All results below come from a machine-learned surrogate that estimates what the named method would give; none is a calculation or measurement. Some random noise has been added.

This section concerns Sc(0001) deposited over an amount of B equivalent to 0.55 ML on TaN-ended ε-Fe2N-type Ta2N(11-21) (remark: not checked against measurements), whose impurity-modified work of separation in ML-estimated r2SCAN is 3.5 J/m².
Here the interface segregation energy (referenced to the dopant inside the semiconductor, negative if the best interface site attracts it) for one Sc atom in an interstitial position placed at the Pd2Ga-on-Si(110) interface (remark: an idealized interface) is given by ML-estimated r2SCAN as about -2.5 eV.
The segregation energy for the Ti interstitial located at the Si(111)/Pd2Ge (Fe2P type) boundary (remark: an idealized interface), according to ML-estimated r2SCAN, is about -0.64 eV.
Modelling an interface holding 2.7 atoms of F per square nanometre between Ti(0001) and ZnF2(100) (rutile structure) (remark: not checked against measurements) with ML-estimated r2SCAN, one finds that the work of separation (relaxed separated slabs minus the joined interface, per unit area, with the impurity on its preferred side) is 2.4 J/m2.
As for a single Au atom replacing Si and substitutional Ca on neighbouring sites in Si (remark: all defects neutral), the defect-defect binding energy with ML-estimated HSE06 comes out at 1.76 eV.
For the nearest-neighbour pair of one Ru atom in an interstitial position and the Sr_Hf substitutional defect in HfSiO4 (I41/amd), the ML-estimated HSE06 neutral-state binding energy is 7.16 eV.
Based on ML-estimated HSE06, the complex binding energy (sum of the two neutral formation energies minus that of the neutral pair) for the nearest-neighbour configuration of interstitial Fe and substitutional B on the Ga site in GaN (P63mc) is estimated at 2.0 eV.
Applied to the Zn adatom in the first coordination shell of Ta substituting for W in monolayer WS2, ML-estimated HSE06 gives the binding energy (neutral pair relative to its separate neutral parts, positive if bound) as 2.1 eV.
Here the segregation energy (minimum dopant energy over interface sites minus its energy within the semiconductor) for the Ga-on-Si substitution placed at the Ca-on-Si(110) interface (remark: an idealized interface) is given by ML-estimated r2SCAN as -0.76 eV.
